ML-r2SCAN gives mercury in tantalum at 650 K a segregation free energy at grain boundaries (ΔF_seg) of -0.49 eV.
ML-r2SCAN predicts that Ti and Co on each other's sites in Ti2CoSi [F-43m, No. 216] (charge: 0) has a site-exchange energy for two neighboring atoms of 0.72 eV.
ML-RPBE predicts that the (31-1) face of Ni8CuB2 [C2/m, No. 12] has a RPBE ΔE_ads(*C) of 1.74 eV.
ML-r2SCAN, quasi-harmonic to first order gives MnGaTeSe [Iba2, No. 45] a direction-averaged linear expansion coefficient αL(300 K) computed with the r2SCAN functional of 7.5 ×10⁻⁶ K⁻¹.
ML-HSE06 predicts that Sr2ScSbO6 [C2/m] has an ε∞ of 3.72.
ML-r2SCAN gives PdCu on a BAs(110) substrate an areal energy density of the interface of 0.79 J/m2.
ML-r2SCAN gives CaNi2Pd [F-43m, No. 216] a formation energy from the elements of -0.04 eV/atom.
ML-r2SCAN gives La6Ti5Cu4P9Pt18 [P2_1/c, No. 14] an estimated band gap of 0.00 eV.
ML-r2SCAN+rVV10 predicts that the (001) face of LiOK [P4/nmm, No. 129] has an IP of 2.08 eV.
ML-r2SCAN+rVV10 with HSE06 band edges gives Rb2ZnCl4(001) [Pnma]/GaN(10-10) [P6_3mc], fit 2 a barrier height for holes going from the film to the substrate of -2.28 eV.
ML-r2SCAN with HSE06 band edges predicts that chromium replacing boron in GdB10N5O9 [I-4, No. 82] (remark: further charges may be stable) has a (0/-) acceptor level above the valence band of 4.06 eV.
ML-HSE06 gives CsU2Zn3Ga4Pb2I23 [Cc] an estimated band gap of 2.39 eV.
ML-r2SCAN gives VH2 on a β-Ga2O3(-201) substrate an areal energy density of the interface of 0.27 J/m2.
ML-r2SCAN+rVV10 with HSE06 band edges predicts that HfSiO4(100) [I4_1/amd]/HfS2(0001) [P-3m1] has a barrier height for holes going from the film to the substrate of -2.25 eV.
ML-r2SCAN gives non-crystalline 60.3BaO·33.9GeO2·5.8Ta2O5 (remark: a learned potential made the glass) an estimated band gap Eg including band-tail states of 3.68 eV.
ML-r2SCAN+rVV10 with HSE06 band edges gives Pm-3n W(100) on Pca21 ZrO2(100) (remark: this method failed a lab check) a barrier height ΦBn of 1.35 eV.
ML-r2SCAN+rVV10 predicts that Sr3GeO(010) [Pnma] on TiO2(101) [P4_2/mnm] (remark: this method failed a lab check) has a work of separation of 1.59 J/m2.
an ML model of the study of a defect (r2SCAN, against HSE06's band edges) gives vanadium replacing magnesium in ordered Mg0.5Cd0.5GeP2 [I-4, No. 82] (remark: further charges may be stable) a defect formation enthalpy at mid-gap EF under the growth conditions most favourable to the defect of 1.38 eV.
ML-r2SCAN+rVV10 gives non-crystalline Si58N7H35 (density 2.044 g/cm³) (remark: a learned potential made the glass) a formation energy of 0.05 eV/atom.
ML-r2SCAN+U and HSE06 predicts that Sr3Mg2O5 [Immm, No. 71] has a static k value of 14.2.
ML-r2SCAN predicts that amorphous Si60Sc40 oxide (remark: a learned potential made the glass) has a formation energy of -3.19 eV/atom.
ML-r2SCAN+rVV10 gives non-crystalline Bi19Ge32Si6Se43 (remark: a learned potential made the glass) a Young's modulus (Y) of 28.3 GPa.
ML-HSE06 predicts that the (001) face of MgZrN2 [P4/nmm, No. 129] (from the bulk band edges) has an IP of 4.45 eV.
ML-r2SCAN predicts that non-crystalline Ge24Si41Se35 (remark: a learned potential made the glass) has a static relative permittivity of 12.9.
ML-r2SCAN+rVV10 predicts that As2SeS2 [P21/c] (remark: without LO-TO splitting) has a highest-frequency Γ mode without LO–TO splitting of 374 cm⁻¹.
ML-r2SCAN predicts that K4LaNp3O12 [Im-3m, No. 229] has a shear modulus of elasticity of 57 GPa.
ML-r2SCAN predicts that the (111) face of ordered CoGa0.5Al0.5 [P4/mmm, No. 123] has a surface energy per unit area of 2.07 J/m2.
ML-HSE06 predicts that nitrogen replacing silicon in SiO2 (silicon(IV) oxide) [Pnma, No. 62] (remark: further charges may be stable) has a (+/0) donor level above the valence band of 2.21 eV.
ML-r2SCAN gives Rb2CaGe3TeS4 [C2/c, No. 15] an electron effective mass of 0.50 m₀.
ML-r2SCAN gives the (101) face of Mg3Cu5 [I4/mmm, No. 139] a surface energy per unit area of 1.27 J/m2.
ML-r2SCAN gives Zr3Cu8 [Pnma, No. 62] a formation energy from the elements of -0.15 eV/atom.
ML-r2SCAN+rVV10 predicts that monolayer HfSe2 on Tl(10-10) has an unrelaxed work of adhesion of 0.48 J/m2.